Approximate values from a learned model for real and hypothetical materials (not simulated directly).

LiGdHg10Se4S8 (space group P1) was studied in ML-r2SCAN+rVV10, where its hole mass equals 0.97 m_e.
Within ML-r2SCAN+U, Ni2Fe3RhO8 (space group C2/m) is found to have a hole mass of 2.68 m_e.